Estimates for ideal, clean interfaces

According to surrogate r²SCAN+rVV10, the Pnma Cr<sub>3</sub>C(010)/I4/mmm Ca<sub>4</sub>As<sub>2</sub>O(101) interface (remark: this method failed a lab check: work of separation) has an ideal work of separation (W<sub>sep</sub>) of 2.32 J m⁻².
At the surrogate r²SCAN+rVV10 level, the Pm-3m CuAu<sub>3</sub>(110)/Pm-3m TmIn<sub>3</sub>(110) interface shows an ideal work of separation (W<sub>sep</sub>) of 2.8 J m⁻².
At the surrogate r²SCAN+rVV10 level, the P6<sub>3</sub>/mcm Ti<sub>5</sub>Si<sub>3</sub>(10-10)/R-3m SrSn<sub>2</sub>As<sub>2</sub>(0001) interface shows an ideal work of separation (W<sub>sep</sub>) of 1.61 J m⁻².
At the surrogate r²SCAN+rVV10 level, the R-3 ZnPtF<sub>6</sub>(01-12)/I4/mmm Sr<sub>4</sub>P<sub>2</sub>O(101) interface shows an ideal work of separation (W<sub>sep</sub>) of 1.52 J m⁻².
According to surrogate r²SCAN+rVV10, Pnnm CrB4(101) on Fm-3m Rh(110) has an ideal work of separation (W<sub>sep</sub>) of 4.1 J m⁻².
According to surrogate r²SCAN+rVV10, Fddd TiSi2(111) on P6/mmm MgB2(10-11) has an ideal work of separation (W<sub>sep</sub>) of 2.1 J m⁻².
At the surrogate r²SCAN+rVV10 level, R-3m SnSb2Te4(0001) on R-3m YOF(0001) shows an ideal work of separation (W<sub>sep</sub>) of 0.23 J m⁻².
According to surrogate r²SCAN+rVV10, the P6<sub>3</sub>mc ZnO(10-10)/R-3m RbHoSe<sub>2</sub>(10-11) interface has an ideal work of separation (W<sub>sep</sub>) of 0.68 J m⁻².
At the surrogate r²SCAN+rVV10 level, the P-43m Cu<sub>3</sub>TaTe<sub>4</sub>(110)/Pm-3m BaZrO<sub>3</sub>(110) interface shows an ideal work of separation (W<sub>sep</sub>) of 0.76 J m⁻².
At the surrogate r²SCAN+rVV10 level, the Cmc2<sub>1</sub> Sr<sub>2</sub>Nb<sub>2</sub>O<sub>7</sub>(010)/Pbam Bi<sub>2</sub>Al<sub>4</sub>O<sub>9</sub>(010) interface shows an ideal work of separation (W<sub>sep</sub>) of 0.74 J m⁻².
At the surrogate r²SCAN+rVV10 level, Zr(0001)/rutile-structured TiO<sub>2</sub>(101) (remark: this method failed a lab check: a work of adhesion's change between two substrates) shows a separation work of 2.91 J m⁻².
At the surrogate r²SCAN+rVV10 level, the R-3m KPrS<sub>2</sub>(10-14)/Fm-3m GeTe(110) interface shows an ideal work of separation (W<sub>sep</sub>) of 0.46 J m⁻².